Machine-learning estimates, not calculations

Ge-I, P_Ge–N_Ge
functional: ML-estimated DFT-HSE06
binding energy (positive if they attract) (N_Ge(-1) + P_Ge(+1) → N_Ge–P_Ge(0)): 1.1 eV

orthorhombic HfO2 (space group No. 29), complex formed by vanadium in an interstitial position and a Hf vacancy
functional: ML-estimated DFT-HSE06
remark: shallow levels aren't counted
transition level above valence band (-3/-4): 5.34 eV

zinc-blende BN, Y_B–Mg_B
functional: surrogate DFT-HSE06
binding energy (positive if they attract) (Mg_B(+1) + Y_B(+1) → Mg_B–Y_B(+2)): 1.37 eV

zinc-blende InP (space group No. 216), Nb_In–F_P
functional: estimated DFT-HSE06
remark: shallow levels aren't counted
transition level above valence band (+2/+1): 0.95 eV

zinc-blende ZnTe (space group No. 216), interstitial Zr diffusion, charge state 0
functional: surrogate DFT-r2SCAN
migration barrier: 1.35 eV

alpha-quartz GeO2, Mn_i–N_O
functional: ML-DFT-HSE06
remark: shallow levels aren't counted
transition level above valence band (0/-1): 5.43 eV

3C-SiC, Lu_C–Cl_C
functional: ML-DFT-HSE06
binding energy (positive if they attract) (between neutral defects): 1.48 eV

alpha-Al2O3, O_i–Li_Al
functional: estimated DFT-HSE06
remark: shallow levels aren't counted
transition level above valence band (0/-1): 1.73 eV

diamond cubic Si (space group No. 227), Ni_i–Pd_Si
functional: ML-DFT-HSE06
binding energy (positive if they attract) (between neutral defects): 0.5 eV

beta-Ga2O3 (space group C2/m), F on O's site next to P on O's site
functional: ML-DFT-HSE06
remark: shallow levels aren't counted
transition level above valence band (+2/0): 2.17 eV

ZnS (space group F-43m), F migration by the interstitial mechanism, zinc-blende, charge -1
functional: surrogate DFT-r2SCAN
migration barrier: 1.2 eV

wurtzite ZnO, Li_Zn–As_Zn
functional: estimated DFT-HSE06
binding energy (positive if they attract) (As_Zn(+1) + Li_Zn(-1) → As_Zn–Li_Zn(0)): 0.63 eV

ordered crystalline ZnGaInO4 (space group No. 10), interstitial Nb diffusion, charge state +5
functional: estimated DFT-r2SCAN
migration barrier: 1.65 eV

wurtzite AlN (space group P63mc), Cl on N's site next to interstitial C
functional: surrogate DFT-HSE06
binding energy (positive if they attract) (Cl_N(+2) + C_i(+4) → Cl_N–C_i(+6)): -3.38 eV

low quartz (SiO2), C_Si–Ag_Si
functional: surrogate DFT-HSE06
binding energy (positive if they attract) (Fermi level at the conduction band's bottom): 0.65 eV

GaAs (space group F-43m), Ge migration by the interstitial mechanism, zinc-blende, charge +1
functional: ML-DFT-HSE06
migration barrier: 0.83 eV

wurtzite GaN (space group No. 186), Fe_i–Si_Ga
functional: estimated DFT-HSE06
remark: shallow levels aren't counted
transition level below conduction band (+3/+2): 2.85 eV

beta-Si3N4 (space group P63/m), interstitial C next to interstitial O
functional: ML-estimated DFT-HSE06
binding energy (positive if they attract) (between neutral defects): 3.26 eV

rhombohedral AlLaO3 (space group No. 167), C_i–Ag_La
functional: ML-DFT-HSE06
remark: shallow levels aren't counted
transition level above valence band (+3/+2): 0.2 eV

zinc-blende SiGe (space group No. 216), Li_i–Ag_Ge, ordered mixed crystal
functional: ML-DFT-HSE06
remark: shallow levels aren't counted
transition level above valence band (0/-1): 0.57 eV

tetragonal TiSrO3 (space group No. 140), Sr_O–In_Sr
functional: ML-DFT-HSE06
binding energy (positive if they attract) (In_Sr(+1) + Sr_O(+6) + h⁺ → In_Sr–Sr_O(+8)): 0.53 eV

rutile SnO2 (space group No. 136), Si_O–Al_Sn
functional: ML-DFT-HSE06
remark: shallow levels aren't counted
transition level above valence band (+3/+1): 2.05 eV

zinc-blende CdTe (space group No. 216), interstitial B diffusion, charge state -1
functional: ML-estimated DFT-r2SCAN
migration barrier: 0.77 eV

monoclinic ZrHfO4 (space group No. 7), V_Hf–Hf_O, ordered mixed crystal
functional: surrogate DFT-HSE06
binding energy (positive if they attract) (between neutral defects): 12.19 eV